{"compound": "Y₃Al₂Ge₄", "space_group": "#12", "system": "Ge vacancy migration, path: the easiest", "method": "ML-r²SCAN on a learned potential's paths", "migration barrier [eV]": 0.67}